Formula	Space group	System	Theory	Remark	Result
orthorhombic CaSc₂O₄ (001) covered by tetragonal GeO₂ (100)	-	-	ML-r²SCAN+rVV10 with HSE06 band edges	-	hole barrier from the film into the substrate -0.83 eV
ZnGeP₂	I-42d, no. 122	native germanium interstitial (Geᵢ), at the chemical potential limit most favorable to the defect	ML-r²SCAN with HSE06 band edges	further charges may be stable	ΔHf (EF = E_VBM + Eg/2) 4.16 eV
hexagonal LiO (0001) covered by tetragonal Zr₃GeO₈ (001)	-	-	ML-r²SCAN+rVV10 with HSE06 band edges	-	hole barrier from the film into the substrate -3.03 eV
a-Hf₄₄Se₄₀Si₁₆	-	-	ML-r²SCAN+rVV10	a learned potential made the glass	dens. 9.31 g/cm^3
SrSc₂F₈	C2/m, no. 12	neutral fluorine vacancy (VF), F-rich regime	ML-DFT-r2SCAN	-	energy of formation 6.14 eV
Ac₃MnSi₅	Fdd2, no. 43	(101) surface	ML-DFT-r2SCAN	-	vacuum work function 3.23 eV
NdDy3S6	P21/m	-	ML-DFT-r2SCAN	4f levels left out	estimated VBM–CBM gap 1.32 eV
amorphous Si57Na22Hf21 oxide	-	-	ML-r²SCAN with HSE06's shift	a learned potential made the glass; this method failed a lab check	estimated optical band gap (Tauc) 6.27 eV
Zr₂Ti₃Fe₃Ir₃O	F-43m, no. 216	-	ML-DFT-r2SCAN	-	estimated VBM–CBM gap 0.00 eV
SrAg₂SiS₄	I222, no. 23	(010) surface	ML-r²SCAN+rVV10	-	ionization energy 5.39 eV
LiAg₃Ti₂O₆	C2/m, no. 12	-	ML-DFT-r2SCAN	-	G 38.0 GPa
Mg₈B₂Al	Immm, no. 71	-	ML-DFT-r2SCAN	-	enthalpy of formation 0.10 eV atom⁻¹
Ca2MgI6	P-31m	-	ML-r²SCAN+rVV10	-	effective mass (holes) 1.22 mₑ
Al₀.₂₅Ga₀.₇₅Sb/In₀.₈₁₂₅Al₀.₁₈₇₅P heterojunction, strained to In₀.₆₂₅Al₀.₃₇₅As (001)	-	-	ML-HSE06 with spin–orbit coupling	this method failed a lab check	electron barrier from the first layer into the second layer -0.42 eV
AgCd₂FeS₄	Pmn2₁, no. 31	-	ML-DFT-r2SCAN	-	enthalpy of formation -0.60 eV atom⁻¹
bilayer RhNiTe4	-	-	ML-r²SCAN+rVV10	this method failed a lab check	interfacial work of separation 0.743 J m⁻²
V₆AlBi	Pc, no. 7	-	ML-DFT-r2SCAN	-	bulk modulus B 123 GPa
TlBa16Cu15O24	Cm	-	ML-r²SCANh	-	estimated VBM–CBM gap 2.80 eV
YAl₆InO₁₂	P1, no. 1	-	ML-DFT-HSE06	-	estimated VBM–CBM gap 5.51 eV
Pb₂Sc₇Bi₆	P-6m2, no. 187	-	ML-r²SCAN+rVV10	-	estimated VBM–CBM gap 0.00 eV
SrZnSnSe₄	I222, no. 23	-	ML-r²SCAN+rVV10	-	estimated VBM–CBM gap 1.84 eV
GeNBr	Pca2₁, no. 29	-	ML-r²SCANh	-	estimated VBM–CBM gap 3.66 eV
RbNa2In3I6	C2/m	-	ML-DFT-HSE06	-	estimated VBM–CBM gap 2.86 eV
HfTi₂CN₂	P-3m1, no. 164	(10-10) surface	an ML model of the study of adsorption in HSE06+D4 (starting from r²SCAN's structures)	-	energy of adsorption of hydrogen from D4-corrected HSE06 -1.05 eV